Learned estimates of DFT results for possibly hypothetical materials (not simulated directly).

Within ML-r2SCAN+rVV10 with HSE06 band edges, a hexagonal CuAlO$_2$(10-10)/hexagonal BeO(10-10) junction is found to have a valence-band offset (CuAlO$_2$ minus BeO) of 2.5 eV.